Estimates for ideal, clean interfaces

a CaTi2O4 (021)/thallium (0001) junction was studied in ML-predicted r2SCAN+rVV10, where its work of separation W_sep equals 1.65 J/m². a Nb3Se4 (11-20)/Nb2Se (001) junction was studied in ML-predicted r2SCAN+rVV10, where its work of separation W_sep equals 0.61 J/m².